Machine-learning estimates, not calculations

ML-HSE06 run on 4H-SiC, 1NN complex of interstitial Be with In occupying one Si site (remark: shallow levels aren't counted) finished: +1/-1 level relative to the VBM = 2.63 eV
ML-predicted HSE06 run on zinc-blende ZnSe, C on the Zn sublattice directly beside a single Mg atom replacing Zn finished: binding energy (attraction positive) for C_Zn(+2) + Mg_Zn(0) → C_Zn–Mg_Zn(+2) = 0.23 eV
ML-estimated HSE06 run on HfO2 (space group Pca21), Al_Hf substitution next to selenium replacing an oxygen atom finished: complex binding energy for total charge +3 = 3.05 eV
ML-HSE06 run on cuprite Cu2O, nearest-neighbour configuration of F on the O sublattice and F at a site normally held by O finished: energy gain upon F_O(+1) + F_O(+1) → F_O–F_O(+2) = -0.44 eV